Estimates, from a fitted model

For each compound: ML-estimated Debye temperature θ_D [kelvin]; ML-estimated temperature of fusion [kelvin]; ML-estimated shear modulus [GPa]; ML-estimated volume per atom [Å³]; ML-estimated highest optical phonon frequency [wavenumbers]
Sb2PdPt is 200, 1138, 32.6, 20, 201
CeCdCo4 is 270, 1339, 39.4, 15.0, 282
ErFeSn is 270, 1563, 43.5, 20, 222
O0.02S0.98 is 180, 337, 5.8, 26, 612
Sr2CuTe0.14W0.86O6 is 360, 1920, 57, 12.4, 853
NiSb0.85As0.15S3 is 260, 947, 24.7, 20, 407
V2Ge0.23Sb0.77C is 410, 1858, 76, 13.2, 681
TbGa6 is 290, 874, 36.0, 19.1, 259
Mn0.8Co0.2 (Im-3m, No. 229) is 440, 1454, 83, 12.6, 305
Ce2MgPd2 is 190, 1202, 22.6, 24, 200
Na2Ca2Nb3O10 is 490, 1715, 58, 12.7, 847
Pm0.4Rh0.6 is 220, 1571, 30.6, 19.2, 214
NaLi6Zr3ZnF21 is 420, 939, 30.4, 11.4, 611
WO (Pnma) is 400, 2205, 119, 11.3, 456
LaIrO is 250, 2132, 57, 17.0, 412
MgSc2Zr2 is 320, 1393, 33.5, 24, 238